Approximate values: calculated results with some random noise added.

The predicted segregation energy (from the interior of Si) for interstitial bromine at the interface of Si0.5Ge0.5 grown on (110)-oriented silicon (2D concentration of 1.19×10¹⁴ atoms per cm²) (remark: another sort of site lies lower; the alloy is an ordered stand-in), using approximate hybrid DFT (HSE06), is about -0.25 eV.
The predicted segregation energy (from the interior of Si) for a substitutional N impurity (Ge or Si site) at the Si0.75Ge0.25-on-Si(001) interface (2D concentration of 1.69×10¹⁴ atoms per cm²) (remark: another sort of site lies lower; the alloy is an ordered stand-in; a nearly equal site gives another shift), using approximate hybrid DFT (HSE06), is -0.17 eV.
This section concerns an interstitial fluorine atom at the interface of In0.25Ga0.75As grown on (001)-oriented GaAs (2D concentration of 1.56×10¹⁴ atoms per cm²), whose segregation energy (from the interior of In0.25Ga0.75As) in approximate DFT (r2SCAN) is about 0.0 eV.
Checked the approximate hybrid DFT (HSE06) segregation energy (from the interior of Si0.75Ge0.25) for Br in an interfacial interstitial site of the Si-on-Si0.75Ge0.25(001) heterostructure (2D concentration of 1.66×10¹⁴ atoms per cm²) (remark: the alloy is an ordered stand-in) and got about -0.03 eV.
Entry for O in place of As or P at the interface of In0.5Al0.5As on InP(001) (1.43×10¹⁴ per cm²): approximate DFT (r2SCAN) segregation energy (from the interior of In0.5Al0.5As) = 0.50 eV.
With exchange and correlation described by approximate DFT (r2SCAN), the segregation energy (from the interior of In0.5Ga0.5As) for Cu as an interstitial at the interface of In0.5Ga0.5As on InP(001) (1.43×10¹⁴ per cm²) is about -0.08 eV.
In the case of Be in place of Ge or Si at the interface of Si0.5Ge0.5 on Si(001) (0.84×10¹⁴ per cm²) (remark: the alloy is an ordered stand-in), the segregation energy (from the interior of Si) from approximate DFT (r2SCAN) is -0.6 eV.
Within the approximate DFT (r2SCAN) approximation, the segregation energy (from the interior of Si) for a substitutional N impurity (Ge or Si site) at the Si0.75Ge0.25-on-Si(110) interface (2D concentration of 1.19×10¹⁴ atoms per cm²) (remark: another sort of site lies lower; the alloy is an ordered stand-in) takes the value about -0.2 eV.
The entry for Sb_As at the In0.25Ga0.75As/GaAs(001) interface (2D concentration of 1.56×10¹⁴ atoms per cm²) records the approximate hybrid DFT (HSE06) segregation energy (from the interior of In0.25Ga0.75As) as about -0.05 eV.
The segregation energy (from the interior of In0.5Ga0.5As) obtained with approximate DFT (r2SCAN) for the Se-for-As or Se-for-P substitution at the heterointerface of In0.5Ga0.5As on (001)-oriented InP (2D concentration of 1.43×10¹⁴ atoms per cm²) is about 0.01 eV.
Approximate DFT (r2SCAN) predicts the segregation energy (from the interior of Si0.5Ge0.5) for Si0.5Ge0.5 on Ge(001) with a substitutional Sn impurity (Ge or Si site) at the interface (2D concentration of 1.55×10¹⁴ atoms per cm²) (remark: the alloy is an ordered stand-in) to be -0.04 eV.
